Q: What does ML-r2SCAN+rVV10 shifted to the HSE06 gap give for C10H9N3O2 (space group P-1)?
A: The onset of direct absorption at 10 per μm is 3.42 eV.

Q: What does ML-r2SCAN+rVV10 shifted to the HSE06 gap give for Li2ReCl6 (space group R-3)?
A: The onset of direct absorption at 10 per μm is 3.50 eV.

Task: estimate the ML-r2SCAN+U shifted to the HSE06 gap result for GdFeGe2O7 (space group C2/m).
Answer: onset of direct absorption at 10 per μm 4.74 eV

Task: estimate the ML-r2SCAN shifted to the HSE06 gap result for SmMo2BiO9 (space group C2/c).
Answer: onset of direct absorption at 10 per μm 4.62 eV

Q: What does ML-r2SCAN shifted to the HSE06 gap give for AgH3C5O3W (space group P-1)?
A: The onset of direct absorption at 10 per μm is 3.83 eV.

Q: What does ML-r2SCAN shifted to the HSE06 gap give for BaSiBr (space group R-3m)?
A: The onset of direct absorption at 10 per μm is 1.74 eV.

Task: estimate the ML-r2SCAN+U shifted to the HSE06 gap result for Ag2NiGaF7 (space group Imma).
Answer: onset of direct absorption at 10 per μm 6.76 eV

Q: What does ML-r2SCAN+U+rVV10 shifted to the HSE06 gap give for Rb4MnBr6 (space group R-3c)?
A: The onset of direct absorption at 10 per μm is 5.86 eV.

Task: estimate the ML-r2SCAN+U shifted to the HSE06 gap result for EuCrSi4O10 (space group P4/ncc).
Answer: onset of direct absorption at 10 per μm 5.40 eV

Q: What does ML-r2SCAN shifted to the HSE06 gap give for Sr12DyNb10As3O46 (space group Cc)?
A: The onset of direct absorption at 10 per μm is 5.15 eV.

Task: estimate the ML-r2SCAN+rVV10 shifted to the HSE06 gap result for C13H11TeO4 (space group P-1).
Answer: onset of direct absorption at 10 per μm 3.07 eV

Q: What does ML-r2SCAN shifted to the HSE06 gap give for Nb3Sn2Pb18O5F49 (space group Cc)?
A: The onset of direct absorption at 10 per μm is 5.34 eV.

Q: What does ML-r2SCAN+rVV10 shifted to the HSE06 gap give for Cs2ThSnSe4 (space group P2/m)?
A: The onset of direct absorption at 10 per μm is 2.92 eV.

Q: What does ML-r2SCAN shifted to the HSE06 gap + spin-orbit coupling give for Bi2O2ICl (space group P4mm)?
A: The onset of direct absorption at 10 per μm is 3.12 eV.

Task: estimate the ML-r2SCAN+rVV10 shifted to the HSE06 gap result for Cs2CdPH (space group P21/m).
Answer: onset of direct absorption at 10 per μm 2.74 eV

Task: estimate the ML-r2SCAN+rVV10 shifted to the HSE06 gap result for CrAc2S4Br (space group C2/m).
Answer: onset of direct absorption at 10 per μm 2.97 eV

Q: What does ML-r2SCAN shifted to the HSE06 gap give for Ca2Ag3TaO6 (space group C2/m)?
A: The onset of direct absorption at 10 per μm is 4.20 eV.

Task: estimate the ML-r2SCAN shifted to the HSE06 gap result for Li3Al2As3W2O18 (space group C2/c).
Answer: onset of direct absorption at 10 per μm 5.16 eV

Task: estimate the ML-r2SCAN+rVV10 shifted to the HSE06 gap result for In4Bi6Te15 (space group C2/m).
Answer: onset of direct absorption at 10 per μm 1.47 eV

Task: estimate the ML-r2SCAN+rVV10 shifted to the HSE06 gap result for CsLuCdTe3 (space group Cmcm).
Answer: onset of direct absorption at 10 per μm 3.05 eV

Task: estimate the ML-r2SCAN shifted to the HSE06 gap result for YMo2BiO9 (space group C2/c).
Answer: onset of direct absorption at 10 per μm 4.53 eV

Q: What does ML-r2SCAN+rVV10 shifted to the HSE06 gap give for Cs3Li2Cl5 (space group Immm)?
A: The onset of direct absorption at 10 per μm is 7.37 eV.

Task: estimate the ML-r2SCAN+rVV10 shifted to the HSE06 gap result for C7H7BrBa2O (space group P21).
Answer: onset of direct absorption at 10 per μm 4.80 eV

Q: What does ML-r2SCAN shifted to the HSE06 gap give for SrCo2TiO6 (space group C2/c)?
A: The onset of direct absorption at 10 per μm is 3.67 eV.